Estimated by a model fitted to DFT

When substitutional niobium on the hafnium sublattice paired with an extra, interstitial nickel atom in monoclinic HfO2 is calculated with ML-HSE06, the binding energy (positive if they attract) (Fermi level at the conduction band's bottom) is 0.21 eV.
When Sr on the C sublattice immediately neighbouring one Si atom in place of a host C atom in 4H-SiC is calculated with ML-HSE06 (remark: shallow levels aren't counted), the ε(+1/0) referenced to the valence band edge is 1.27 eV.
When Fe at a site normally held by Al immediately neighbouring N on the O sublattice in α-Al2O3 in R-3c is calculated with ML-estimated HSE06 (remark: shallow levels aren't counted), the -2/-3 thermodynamic level (from VBM) is 8.08 eV.
We ran surrogate HSE06 on one Co atom in an interstitial position adjacent to a vacant Zr site in monoclinic ZrO2 in P21/c (remark: shallow levels aren't counted) and found that its ε(-3/-4) referenced to the valence band edge is 5 eV.
We ran ML-estimated HSE06 on a Ta_Ga substitution paired with an oxygen interstitial in β-Ga2O3 and found that its complex binding energy, Ta_Ga(+2) + O_i(0) → Ta_Ga–O_i(+2) is 0.34 eV.
We ran estimated HSE06 on one Cu atom in an interstitial position directly beside P at a site normally held by Si in diamond cubic Si in Fd-3m and found that its binding energy (positive if they attract) (P_Si(+1) + Cu_i(0) + e⁻ → P_Si–Cu_i(0)) is 0.45 eV.